At the ML-DFT-r2SCAN level, Na3LiTiRuO6 [Cc, #9] shows a predicted band gap E_g of 0.5 eV.
At the ML-DFT-r2SCAN level, LaFe2Si2C [I4/mmm, #139] shows a predicted band gap E_g of 0.0 eV.
At the ML-DFT-r2SCAN level, La2Zn2BN3 [Immm] shows a predicted band gap E_g of 0.0 eV.
At the ML-r2SCAN+rVV10 level, Pb2Hf5N4 [P-3m1] shows a predicted band gap E_g of 0.0 eV.
At the ML-optB86b-vdW level, NaMn2Ga4AuS9 [P1] shows a predicted band gap E_g of 0.8 eV.
At the ML-DFT-r2SCAN level, RaY2MnN4 [Cmcm, #63] shows a predicted band gap E_g of 0.0 eV.
According to ML-DFT-r2SCAN, K2AsH [Cmcm] has a predicted band gap E_g of 1.4 eV.
At the ML-r2SCAN+rVV10 level, NiTa4S8 [P-3m1] shows a predicted band gap E_g of 0.0 eV.
According to ML-DFT-r2SCAN, Sc2Se [C2/m, #12] has a predicted band gap E_g of 0.0 eV.
According to ML-DFT-r2SCAN, ZrRhGa5 [R-3, #148] has a predicted band gap E_g of 0.0 eV.
At the ML-DFT-r2SCAN level, Am11Te20 [P-1, #2] shows a predicted band gap E_g of 0.0 eV.
According to ML-DFT-r2SCAN, Ti2GeO2 [Pnma, #62] has a predicted band gap E_g of 0.0 eV.